## Sr$_{0.5}$Pb$_{0.5}$Zr$_{0.75}$Ti$_{0.25}$O$_3$/LaSc$_{0.75}$Ga$_{0.25}$O$_3$ interface, pseudomorphic on KNbO$_3$(001)
an ML model of a dielectric-dependent hybrid+SOC results
remark: this method failed a lab check
hole barrier from the first layer into the second: 0.92 eV

## β-Al$_{0.25}$In$_{0.5}$Ga$_{1.25}$O$_3$/β-Ga$_{1.25}$Al$_{0.75}$O$_3$ interface, pseudomorphic on β-Al$_{0.5}$Ga$_{1.5}$O$_3$(010)
an ML model of a dielectric-dependent hybrid+SOC results
remark: this method failed a lab check
hole barrier from the first layer into the second: 0.17 eV